Predictions of a model fitted to DFT for known or invented materials (not first-principles results):

At the ML-GGA-PBEsol level, the (-221) surface of La2CrBO6 (space group P1) shows an ionization potential (IP) of 4.53 eV.
At the ML-r2SCAN+rVV10 level, the (110) surface of Na3Cd2Cl7 (space group Cmc21) shows an ionization potential (IP) of 7.33 eV.
At the ML-r²SCAN level, the (101) face of ZrO2 (zirconium(IV) oxide) (space group #141) shows an ionization potential (IP) of 7.47 eV.
At the ML-r²SCAN level, the (100) surface of Ca2B6O11 (space group P4bm) shows an ionization potential (IP) of 6.89 eV.
At the ML-r2SCAN+rVV10 level, a (0001)-oriented Mg3Sr4O7 surface (space group #143) shows an ionization potential (IP) of 4.10 eV.
At the ML-r²SCAN level, a (110)-oriented MoB2O6 surface (space group #63) shows an ionization potential (IP) of 8.10 eV.
At the ML-r²SCAN level, a (310)-oriented TiTaO4 surface (space group #109) shows an ionization potential (IP) of 4.37 eV.
At the ML-r²SCAN level, the (211) surface of Zn6GeP2Te (space group Fm-3m) shows an ionization potential (IP) of 4.76 eV.
According to ML-r²SCAN, a (0001)-oriented NaZr2N3 surface (space group #164) has an ionization potential (IP) of 1.54 eV.
At the ML-r²SCAN level, a (100)-oriented ZrGeTe3 surface (space group #62) shows an ionization potential (IP) of 4.86 eV.
According to ML-r²SCAN, a (31-1)-oriented Ac2ZnGeO6 surface (space group #12) has an ionization potential (IP) of 5.94 eV.
At the ML-r²SCAN level, a (101)-oriented Zn2SnS4 surface (space group #74) shows an ionization potential (IP) of 5.60 eV.
At the ML-r2SCAN+rVV10 level, a (11-20)-oriented CaZnTeSe surface (space group #156) shows an ionization potential (IP) of 5.05 eV.
At the ML-r2SCAN+rVV10 level, a (001)-oriented K3La2Mg3Ga3Te9Se3 surface (space group #4) shows an ionization potential (IP) of 4.18 eV.
At the ML-r²SCAN level, a (001)-oriented K3Mg2F7 surface (space group #139) shows an ionization potential (IP) of 6.66 eV.
According to ML-r²SCAN, the (11-1) face of Bi2(SO3)2(SO4) (space group #15) has an ionization potential (IP) of 7.24 eV.